Surrogate-model predictions

At the ML-predicted r2SCAN level, Se on Si moving with a neighbouring V_Si in the -2 charge state in silicon shows a hopping barrier for long-range diffusion of 1.9 eV.

According to ML-predicted HSE06, C at an interstitial site with Li at a site normally held by Hf as its nearest neighbour in monoclinic HfO2 (P21/c) (remark: shallow levels aren't counted) has a E(-3/-5) − E_VBM of 4.67 eV.

According to estimated HSE06, a nearest-neighbor pair of Ti in place of one In atom and Ti replacing an In atom in bixbyite In2O3 (Ia-3) has a fixed-charge binding energy (q = +2) of -0.25 eV.

According to estimated HSE06, I substituting for O and a single N atom replacing O on neighbouring sites in β-Ga2O3 (C2/m) has a binding energy (positive if they attract) (I_O(+1) + N_O(-1) → I_O–N_O(0)) of 0.64 eV.